Estimates, from a fitted model

For each compound: ML-estimated heat of formation [eV/atom]; ML-estimated incompressibility [GPa]; ML-estimated thermal conductivity κ [W/(cm K)]
NiZn₂N₂: -0.13 137 0.076
BaSbF₇: -3.1 35.5 0.017
Cr₅Sr₃Br₂O₁₄: -2.3 60 0.019
CoTa₃: -0.13 234 0.24
BaGd2CrSi2O11: -3.2 98 0.021
LiPrH4: -0.58 50 0.034
Cu₃Ga₄Ge: -0.11 94 0.52
arsenic monoxide: -1.0 15.5 0.037
KCTaSe: -0.74 63 0.036
Pm3̄m SrTi₀.₁₈Zr₀.₈₂O₃: -3.6 152 0.045
TmMg2: -0.10 48.1 0.21
I-4 Pd3N: 0.08 184 0.13
Ni₂As: -0.29 165 0.14
Co2PtSi2: -0.52 220 0.17
Cu₂SI₆: -0.11 17.9 0.010
CsPO₂: -2.2 21.4 0.015